Rough figures, taken from calculations and perturbed at random.

For the Mg-Sr pair (MgZr–SrZr) in baddeleyite (zirconium oxide), approximate r2SCAN meta-GGA gives the minimum energy found with respect to the nearest pair for charge -4 and defect–defect distance 4.56 Å as 0.0 eV.
With exchange and correlation described by approximate r2SCAN meta-GGA, the minimum energy found with respect to the nearest pair for charge +2 and defect–defect distance 3.23 Å for O on N's site next to Si on Ga's site in wurtzite GaN (P63mc) is -0.39 eV.
For the minimum energy found with respect to the nearest pair for charge -2 and defect–defect distance 3.88 Å of the N-Y pair (NO–YZr) in m-zirconium oxide, approximate r2SCAN meta-GGA yields about -0.22 eV.
The minimum energy found with respect to the nearest pair for charge -3 and defect–defect distance 5.67 Å that approximate r2SCAN meta-GGA assigns to Cu on Ga's site next to Mg on Ga's site in zinc-blende GaAs (F-43m) is -0.17 eV.
If approximate r2SCAN meta-GGA is used for N on O's site next to Sr on La's site in rhombohedral LaAlO3 (R-3c), the resulting minimum energy found with respect to the nearest pair for charge -2 and defect–defect distance 4.74 Å is 0.0 eV.
